Compound	Method	Remark	Formation energy [eV/atom]
a-Hf0.79In0.09Si0.07Ti0.05O1.96	ML-r²SCAN+rVV10	a learned potential made the glass	-3.5
a-Se0.59Te0.23Ge0.18	ML-r²SCAN+rVV10	a learned potential made the glass	-0.1
a-Te0.4Sb0.39In0.14Ge0.07	ML-r²SCAN+rVV10	a learned potential made the glass	0.0
a-Ta0.6Zn0.35Si0.05O1.95	ML-r²SCAN+rVV10	a learned potential made the glass	-2.7